These notes report only estimates from a machine-learned model of what the named methods would give, not calculations or measurements. Some random noise has been added.

Evaluating the work of separation after relaxation for a layer of Na(110) on a substrate of rhombohedral perovskite-type LaAlO3(10-10) with S at 0.82 monolayer coverage sandwiched between them (remark: this method failed a lab check: a work of adhesion's change between two substrates) with ML-r2SCAN+rVV10 gives about 0.6 J/m2.
Based on ML-r2SCAN+rVV10, the relaxed film-substrate work of separation for an overlayer of Mo(110) on Sr-ended orthorhombic perovskite-type SrHfO3(010) with O impurities at 9.0e14 cm⁻² at the buried interface (remark: this method failed a lab check: a work of adhesion's change between two substrates) is estimated at 1.1 J/m².
With exchange and correlation described by ML-r2SCAN, the relaxed work of adhesion for Re(0001) in contact with rock salt-type TiC(110) across an interface containing 7.6e14 atoms/cm² of H (remark: not checked against measurements) is 3.76 J/m2.
At the ML-r2SCAN+rVV10 level, the interfacial work of separation (both surfaces relaxed, impurity retained by the one that binds it more strongly) for Ag(001) deposited over an amount of Cl equivalent to 1/2 ML on ζ-Fe2N-type W2C(111) (remark: this method has passed no lab check, and failed one on pairs that react) is 0.5 J/m2.
Estimated relaxed work of adhesion for an overlayer of Bi(0001) on CuAl2-type Ta2Si(101) with an amount of Cl equivalent to 1.29 ML at the buried interface (remark: this method has passed no lab check, and failed one on pairs that react) (ML-r2SCAN+rVV10): 0.5 J/m2.
Based on ML-r2SCAN, the interfacial work of separation for the Ag(111)/Ta-ended TaN(10-11) (tungsten carbide structure) interface with Zr at a dose of 1.4e15 cm^-2 (remark: not checked against measurements) is estimated at 2.1 J/m2.
System: TiN(001) (rock salt structure) coated with Fe(110), with C at a coverage of 0.40 ML at the boundary (remark: this method has passed no lab check, and failed one on pairs that react); functional: ML-r2SCAN+rVV10; relaxed work of adhesion: 1.8 J/m².
This section concerns the interface between Rh(111) and Ti-ended Ti3SiC2(0001) (312 MAX structure) containing N at 0.11 monolayer coverage (remark: this method has passed no lab check, and failed one on pairs that react), whose relaxed film-substrate work of separation in ML-r2SCAN+rVV10 is 5.2 J/m2.
At the ML-r2SCAN level, the work of separation after relaxation for the Os(0001)/TiSi2(010) (C54 structure) interface with N at 0.38 monolayer coverage (remark: not checked against measurements) is 2.4 J/m2.
Method: ML-r2SCAN; property: separation energy per unit area (after relaxation, impurity kept on the side that minimizes the energy); structure: the CuPd(110)/YVO4(100) (zircon structure) interface with C impurities at 3.4e14 cm⁻² (remark: not checked against measurements); value: about 0.4 J/m2.
